A fitted model's guesses (not simulated directly)

ML-r2SCAN+rVV10 run on a-La0.97Si0.03Ox (remark: a learned potential made the glass) finished: elastic modulus = 76 GPa
ML-r2SCAN+rVV10 run on tetragonal Cd2MgTe3 (space group No. 136) finished: me* = 0.159 m0
ML-HSE06 run on monoclinic Bi3InSe8Sn2 (space group No. 12), Sb_Sn defect (remark: further charges may be stable) finished: E(+1/0) - E_VBM = 0.66 eV
ML-r2SCAN+rVV10 run on orthorhombic TiGe2(111)/tetragonal TaBO4(100) interface (remark: this method failed a lab check) finished: ideal work of separation = 0.66 J/m²
ML-HSE06 run on monoclinic HfLaO6Ta (space group No. 9) finished: predicted bandgap energy = 5.73 eV
ML-r2SCAN+rVV10 run on monoclinic K2Se3V (space group No. 12), (010) facet finished: surface energy σ = 0.27 J/m²
ML-r2SCAN run on SrZn2As2 (space group P-3m1), (01-12) surface finished: surface energy σ = 0.56 J/m²
ML-r2SCAN+rVV10 run on Ba3CeTh2As6 (space group C2/m) finished: predicted bandgap energy = 0.59 eV
ML-r2SCAN with HSE06's shift run on amorphous Si42B42Al16 oxynitride with 50% N (remark: a learned potential made the glass; this method failed a lab check) finished: predicted E_Tauc = 5.03 eV
ML-HSE06 run on cubic Ag2CaDyHg2Mg2 (space group No. 216) (remark: 4f levels left out) finished: predicted bandgap energy = 0.00 eV
ML-r2SCAN run on Y4Mn2Zn9Fe6Cu3 (space group Imm2) finished: incompressibility = 97 GPa
ML-r2SCAN run on crystalline Ni3HfC4 on amorphous Al2O3 with 4.5 O/nm² between them (remark: a learned potential made the glass) finished: unrelaxed work of adhesion = 2.48 J/m²